A fitted model's guesses for possibly hypothetical materials (not simulated directly).

With ML-r2SCAN+rVV10 with HSE06 band edges, we obtain for a film of Nb(110) on LaPO4(001) an Ec − EF at the interface of 2.6 eV.
With an ML model of a dielectric-dependent hybrid + spin-orbit coupling, we obtain for the NaSbO3–LaxBi1−xInO3 (x = 0.5) heterointerface (substrate: SrTiO3(001)) (remark: this method failed a lab check) a conduction band offset (La0.5Bi0.5InO3 relative to NaSbO3) of 2.2 eV.
With ML-r²SCAN, we obtain for La4Pd12Ge (Im-3m, No. 229) a ħω_p of 3.1 eV.
Calculations on a dilute Rh solute in Ni (Fm-3m) with ML-r²SCAN yield a ΔH_sol (elemental solute reference) of 0.2 eV.
With ML-r2SCAN+rVV10 with HSE06 band edges, we obtain for a skutterudite IrSb3(110)/hexagonal WSe2(0001) stack a valence band offset (IrSb3 relative to WSe2) of 0.9 eV.
Calculations on substitutional N on the O site in monoclinic barium magnesium disilicate with ML-DD-RSH-CAM (remark: further charges may be stable) yield a trap level Et − Ev (0/-) of 4.0 eV.
With an ML model of a learned potential, we obtain for Al0.53Si0.47O1.61N0.08 glass a density of 2.6 g/cm3.
With ML-r²SCAN, we obtain for a neutral vacancy on the N sublattice in Sc3TiN4 (Pm-3m, No. 221) (N-rich) a formation enthalpy of 3.9 eV.
Calculations on Hf0.77Mg0.23O0.71N0.71 glass with ML-r2SCAN with HSE06's shift (remark: a learned potential made the glass; this method failed a lab check) yield an estimated Tauc-plot optical bandgap of 3.3 eV.
Calculations on a neutral Th vacancy in Th4Cu6MnS10 (P1) (Th-rich) with ML-r²SCAN yield a formation enthalpy of 4.9 eV.
With ML-r2SCAN and r2SCAN+rVV10, we obtain for AlAgGeTeS3 (I-4) a low-frequency dielectric constant of 9.
With ML-r2SCAN+rVV10, we obtain for BaSn2Te3 (P-3m1) an effective hole mass of 0.27 mₑ.
Calculations on Zr7Mn16TcO47F (Cm) with ML-r²SCAN yield a formation enthalpy of -2.5 eV/atom.
With ML-HSE06, we obtain for Pb4Pt2Sb2O13 (Imm2) an estimated energy gap of 1.7 eV.
Calculations on the InxAl1−xP (x = 0.6875)–InxGa1−xAs (x = 0.9375) heterointerface (substrate: AlAs0.8125Sb0.1875(001)) with ML-HSE06 + spin-orbit coupling (remark: this method failed a lab check) yield a valence band offset (In0.6875Al0.3125P relative to In0.9375Ga0.0625As) of -0.8 eV.
With ML-r²SCAN, we obtain for (La2O3)0.44(TiO2)0.4(Sc2O3)0.16 glass (remark: a learned potential made the glass) a static relative permittivity of 24.
Calculations on Na6LiY14As7S14 (R3) with ML-r2SCAN+rVV10 yield an estimated energy gap of 0.9 eV.
Calculations on the β-(AlxGa1−x)2O3 (x = 0.125)–β-Ga2O3 heterointerface (substrate: β-Al0.75In0.5Ga0.75O3(001)) with an ML model of a dielectric-dependent hybrid + spin-orbit coupling (remark: this method failed a lab check) yield a conduction band offset (β-Ga2O3 relative to β-Al0.25Ga1.75O3) of -0.2 eV.
Calculations on Pd4CuAgAu2 (P4/mmm, No. 123) with ML-r²SCAN yield a ħω_p of 5.8 eV.
Calculations on non-crystalline Fe62Mo5P33 (at.%) with ML-r²SCAN (remark: a learned potential made the glass; the modulus is about 15% above a fully relaxed glass's) yield a modulus of elasticity of 155 GPa.
With ML-r²SCAN, we obtain for Tl3Sc4Al (R-3m) a bulk modulus K of 72 GPa.
With ML-r2SCAN+U on a learned potential's paths, we obtain for V_Sr migration in strontium aluminum tantalate (P2_1/c, No. 14) (ion charge: 2, path: the easiest) an Em of 3.9 eV.
With ML-r2SCAN+rVV10, we obtain for the (101) facet of ordered Hg0.5Zn0.5Te0.75S0.25 (C2, No. 5) (from the bulk band edges) an E_vac − E_VBM of 5.4 eV.
Calculations on a dilute Ba impurity in fcc ruthenium with ML-r²SCAN yield a ΔH_sol (elemental solute reference) of 5.7 eV.
Calculations on the Y3Si5/3C-SiC(110) interface with ML-r²SCAN yield an energy per unit interface area of 2.0 J/m^2.
With ML-HSE06, we obtain for Gd2ReSe5 (P4/n) an estimated energy gap of 0.8 eV.
With ML-r²SCAN, we obtain for Hf0.55Al0.45O0.94N0.55 glass (remark: a learned potential made the glass) a static relative permittivity of 17.
With ML-GGA-PBEsol, we obtain for ScZrPd14 (P4/mmm, No. 123) a bulk modulus K of 189 GPa.
Calculations on (Ta2O5)0.623(Bi2O3)0.264(SiO2)0.113 glass with ML-r2SCAN with HSE06's shift (remark: a learned potential made the glass; this method failed a lab check) yield an estimated Tauc-plot optical bandgap of 4.3 eV.
With ML-r2SCAN+rVV10, we obtain for Al2Cd2Te2Se2S (P-3m1, No. 164) (remark: without LO-TO splitting) a highest optical phonon frequency at Γ of 514 cm^-1.
With ML-r2SCAN+rVV10, we obtain for the (111) facet of Mg2CdTe3 (P4_2/mmc, No. 131) an E_vac − E_VBM of 5.8 eV.
Calculations on Ca(111) on Mg-ended MgB2(0001) (aluminium diboride structure) with ML-r2SCAN+rVV10 (remark: this method failed a lab check) yield an interfacial work of separation of 1.5 J/m^2.